Machine-learning estimates, not calculations

Within ML-predicted r²SCAN+rVV10, La2BiO2(101) covered by Ir2Si(001) is found to have a work of separation of 1.92 J/m². Within ML-predicted r²SCAN+rVV10, P6/mmm NdGa2(0001) on Pm-3m HoTl(100) is found to have a work of separation of 2.64 J/m². Within ML-predicted r²SCAN+rVV10, NdCuS2(001) covered by SrZrN2(10-14) is found to have a work of separation of 0.94 J/m². ZnSb2O6(100) covered by TaTe4(100) was studied in ML-predicted r²SCAN+rVV10 (remark: this method failed a lab check: work of separation), where its work of separation equals 0.43 J/m². Pm-3m ScAl3(110) on I-42d AgGaS2(103) was studied in ML-predicted r²SCAN+rVV10 (remark: this method failed a lab check: work of separation), where its work of separation equals 1.85 J/m². Os(10-10) covered by SrRuO3(010) was studied in ML-predicted r²SCAN+rVV10, where its work of separation equals 3.98 J/m². Cmcm Nb2B3(010) on P21/m TaSe3(001) was studied in ML-predicted r²SCAN+rVV10, where its work of separation equals 2.4 J/m². Within ML-predicted r²SCAN+rVV10, Pm-3m PrMg(100) on P6/mmm LaZn5(10-10) is found to have a work of separation of 2.34 J/m².